Values estimated by a neural network for real and hypothetical materials (not calculations).

compound	theory	remark	result
interface of AlAsP (P content 43.75%) with InAlP (In content 62.5%) (substrate: GaAs(001))	ML-HSE06 + SOC	this method failed a lab check	CBM of In0.625Al0.375P relative to AlAs0.5625P0.4375 0.35 eV
interface of AlAsSb (Sb content 56.25%) with InAlAs (In content 68.75%) (substrate: Al0.6875In0.3125Sb(001))	ML-HSE06 + SOC	this method failed a lab check	CBM of In0.6875Al0.3125As relative to AlAs0.4375Sb0.5625 -0.68 eV
interface of InAlP (In content 62.5%) with Al0.5625Ga0.4375As0.875P0.125 (substrate: In0.5625Ga0.4375As0.3125P0.6875(001))	ML-HSE06 + SOC	this method failed a lab check	CBM of Al0.5625Ga0.4375As0.875P0.125 relative to In0.625Al0.375P -0.07 eV
interface of Si0.15625Ge0.71875Sn0.125 with ZnSe (substrate: In0.375Ga0.625As(001))	ML-HSE06 + SOC	this method failed a lab check	CBM of ZnSe relative to Si0.15625Ge0.71875Sn0.125 0.18 eV
Al0.875Ga0.125As0.1875Sb0.8125/AlAs on InP(110)	ML-HSE06 + SOC	this method failed a lab check	CBM of AlAs relative to Al0.875Ga0.125As0.1875Sb0.8125 -0.03 eV
interface of AlN with In0.125Al0.375Ga0.5N (substrate: In0.125Al0.875N(10−10))	ML-HSE06 + SOC	this method failed a lab check	CBM of In0.125Al0.375Ga0.5N relative to AlN -1.22 eV
interface of AlAsP (P content 50%) with InP (substrate: InP(001))	ML-HSE06 + SOC	this method failed a lab check	CBM of InP relative to AlAs0.5P0.5 -0.11 eV
interface of GaAsSb (Sb content 43.75%) with In0.5Al0.3125Ga0.1875As0.125P0.875 (substrate: GaAs(001))	ML-HSE06 + SOC	this method failed a lab check	CBM of In0.5Al0.3125Ga0.1875As0.125P0.875 relative to GaAs0.5625Sb0.4375 0.12 eV